Surrogate-model predictions

## Pm-3m NdB6(111) on Pm-3m ThRh3(111)
ML-predicted r²SCAN+rVV10 results
ideal work of separation (W_sep): 3.82 J m-2

## magnesium tetraboride (001) covered by thallium indium ditelluride (110)
ML-predicted r²SCAN+rVV10 results
ideal work of separation (W_sep): 1.27 J m-2

## Rh(111) on Ti-ended Ti5Si3(0001) (Mn5Si3 structure)
ML-predicted r²SCAN+rVV10 results
remark: this method has passed no lab check, and failed one on pairs that react
separation work: 5.28 J m-2

## samarium oxysulfide (01-11) covered by YIr2(100)
ML-predicted r²SCAN+rVV10 results
remark: this method failed a lab check: work of separation
ideal work of separation (W_sep): 1.55 J m-2